Estimates, from a fitted model

Columns: ML-estimated elastic stiffness c_12 [GPa]; ML-estimated average atomic volume [Å³]; ML-estimated formation enthalpy [eV atom⁻¹]; ML-estimated point of fusion [K]
SnHg7P4I6: 21.7 30.1 -0.23 660
Ti0.98Ca0.02Co: 122 13.52 -0.42 1700
Mg2C: 12.1 13.51 -0.06 1800
Cs0.03Rb0.97S1.87: 8.0 30.8 -0.84 660
Os0.57Ru0.43 [#194]: 214 13.79 -0.04 2800
Ni0.89Pd0.11: 147 11.37 -0.03 1700
Zr3Sn2C2: 82 17.31 -0.81 2100
La3Ce3DyRu12: 101 19.16 -0.28 1500
CaBe3Fe2O7: 117 9.69 -2.55 1700
KMgHg9S6F9: 36.3 19.21 -1.31 870
Nb0.82Mo0.18: 139 17.51 -0.05 2400
PbMg0.35Nb0.65O3: 75 13.34 -2.28 1500
Ti0.0727Nb0.8363B2 [#191]: 110 8.94 -0.76 3200
Nb0.7Mo0.3: 146 17.16 -0.08 2400
Lu0.04Er0.96: 29.6 30.5 -0.09 1700
manganese disilicide: 71 12.21 -0.28 1500